Estimated by a model fitted to DFT

Q: What does ML-predicted HSE06 give for Fe on Zr's site next to interstitial Cl in monoclinic ZrO2 [P21/c]?
A: The charge-conserving binding energy for Fe_Zr(-1) + Cl_i(0) → Fe_Zr–Cl_i(-1) is 0.75 eV.